Predictions of a model fitted to DFT (not simulated directly):

BaCuSi (P2$_1$3, cubic), (110) facet | ML-GGA-PBEsol | E$_{vac}$ − E$_F$: 2.0 eV
Ge$_7$S$_{48}$Si$_{16}$Sn (C2, monoclinic), interstitial Ge (Ge$_{\mathrm{i}}$) diffusion, ion charge: 2, path: the easiest | ML-r²SCAN+rVV10 on a learned potential's paths | migration energy: 0.9 eV
MgTiN2 (I41/amd), Mg migration by the vacancy mechanism, charge: 2, path: the easiest | ML-HSE06 on a learned potential's paths | migration energy: 1.9 eV
EuIrZn2 (Cmcm), (110) surface | ML-r²SCAN | E$_{vac}$ − E$_F$: 2.8 eV
Cs2LuSb2PtO10 (I41/amd) | ML-HSE | formation energy: -1.6 eV per atom
O$_2$Rb$_3$S$_2$V (Imm2, orthorhombic) | ML-r²SCAN+rVV10 | m$_h$*: 2.9 m_0
Co$_{10}$Ir$_3$Pt$_5$ (Cm, monoclinic) | ML-r²SCAN | formation energy: 0.0 eV per atom
CuZn(110) on C-ended Ti3AlC(111) (antiperovskite structure) | ML-r²SCAN+rVV10 (remark: this method failed a lab check) | interfacial cleavage energy: 3.3 J/m^2
TiGa3 on AlSb(001) | ML-r²SCAN | energy per unit interface area: 1.1 J/m^2
Pm$\bar{3}$m ruthenium aluminide (110)/P6$_3$/m actinium bromide (10$\bar{1}$1) | ML-r²SCAN+rVV10 with HSE06 band edges (remark: this method failed a lab check) | barrier height Φ$_{Bn}$: 1.8 eV
As$_6$Ca$_4$O$_{19}$ (P$\bar{1}$, triclinic) | ML-HSE | electronic dielectric constant: 3.1
AsErNi$_5$Pd$_9$Te$_6$ (P$\bar{3}$m1, trigonal), (10$\bar{1}$0) facet | ML-r²SCAN | surface energy γ: 0.7 J/m^2
O$_8$Si$_3$Sr$_2$ (P2$_1$/c, monoclinic), (001) facet | ML-r²SCAN | surface energy γ: 0.9 J/m^2
lithium oxalate (Pbam, orthorhombic), (201) facet | ML-r²SCAN+rVV10 | surface energy γ: 0.4 J/m^2
FLiNa$_4$O$_{16}$V$_4$Zn$_4$ (I$\bar{4}$, tetragonal) | ML-r²SCAN | shear modulus G: 21 GPa
P4/nmm tin monoxide (001)/Pnna bismuth tantalate (010) | ML-r²SCAN+rVV10 (remark: this method failed a lab check) | work of separation (WoS): 0.2 J/m^2